Estimates for ideal, clean interfaces

We ran ML-predicted r2SCAN+rVV10 on α-W(111) deposited on Ac(111) and found that its work of separation is 3.17 J/m².
We ran ML-predicted r2SCAN+rVV10 on BaPd(010) deposited on YNiBi(110) (remark: this method failed a lab check: work of separation) and found that its work of separation is 1.17 J/m².
We ran ML-predicted r2SCAN+rVV10 on V$_{3}$B$_{4}$(001) deposited on tetragonal GeO$_{2}$(100) (remark: this method failed a lab check: work of separation) and found that its work of separation is 3.55 J/m².
We ran ML-predicted r2SCAN+rVV10 on ScS(100) deposited on Cu$_{2}$ZnSnS$_{4}$(100) (remark: this method failed a lab check: work of separation) and found that its work of separation is 1.24 J/m².
We ran ML-predicted r2SCAN+rVV10 on Cmcm Zr3AlN(021) on Fm-3m Ag(110) and found that its work of separation is 2.57 J/m².
When P63/mmc Pt2B(0001) on Fm-3m BaTe(100) is calculated with ML-predicted r2SCAN+rVV10 (remark: this method failed a lab check: work of separation), the work of separation is 1.45 J/m².
We ran ML-predicted r2SCAN+rVV10 on SrO(100) deposited on CaMoO$_{4}$(101) and found that its work of separation is 0.66 J/m².
We ran ML-predicted r2SCAN+rVV10 on Cu$_{3}$TaSe$_{4}$(110) deposited on YNiBi(110) and found that its work of separation is 1.2 J/m².